Estimates, from a fitted model

# ML-estimated band gap [eV]; ML-estimated melting point [K]; ML-estimated formation enthalpy [eV atom⁻¹]; ML-estimated room-temperature thermal conductivity [W m⁻¹ K⁻¹]; ML-estimated volume modulus [GPa]
Hg$_{0.9}$Pt$_{0.1}$I$_2$ (mercury platinum iodide): 2.1, 570, -0.32, 0.432, 13.7
ErV$_{3.76}$P$_{0.24}$HO$_{12}$: 2.8, 1200, -2.5, 2.61, 85
K2CuSbSe3: 1.5, 830, -0.80, 0.66, 19.5
In$_2$Cu$_2$GeSe$_6$: 1.3, 1100, -0.47, 1.63, 42.9
Ba2.4Mg0.6AsN: 1.0, 1400, -1.0, 1.15, 40.0
CuFeS$_3$Sc: 1.1, 1400, -1.2, 2.28, 75
N0.01C0.99: 4.6, 2200, -0.02, 1130, 376
Sm(AgS)3: 1.8, 1300, -0.9, 0.50, 61
Pc Li$_2$Co$_{0.5}$Ni$_{0.5}$GeS$_4$: 1.9, 1200, -0.9, 2.16, 49.5
RbSc(SO3)2: 5.5, 1100, -2.2, 1.96, 31.8
rhombohedral BiAl2O3.8S0.2 (R-3m): 3.4, 1600, -2.7, 3.03, 93
Sr$_2$ZnCu$_{0.6}$Co$_{1.4}$S$_2$O$_2$: 1.7, 1500, -1.7, 1.89, 79
Si$_{0.75}$Ge$_{0.25}$O$_2$: 7.3, 1400, -2.9, 4.46, 44.6
Cs$_{0.38}$Rb$_{0.62}$SnI$_3$ (cesium rubidium tin iodide): 1.5, 660, -1.0, 0.301, 13.0
HPb0.95Ba0.05ClO: 3.9, 740, -1.2, 0.79, 31.2
MgO$_{0.1}$S$_{0.9}$: 5.1, 1900, -1.8, 5.4, 79
CaY$_2$ZnO$_6$ (calcium yttrium zinc oxide): 4.4, 1900, -3.1, 2.77, 141
Ga1.29Sb0.71Te0.3: 0.73, 910, -0.28, 5.8, 53
GdO$_2$ (gadolinium oxide): 5.0, 2400, -3.3, 5.3, 160
BH5Cl4O2: 7.0, 320, -1.2, 1.07, 11.0
Mg3PCl3: 3.9, 1200, -1.7, 2.65, 44.6
YCu$_3$S$_3$ (yttrium copper sulfide): 1.7, 1400, -1.0, 1.33, 78
ZnAsS: 1.6, 1200, -0.55, 3.96, 46.1
Ga5.3Sn0.7Te10Pb: 0.9, 960, -0.44, 0.76, 28.2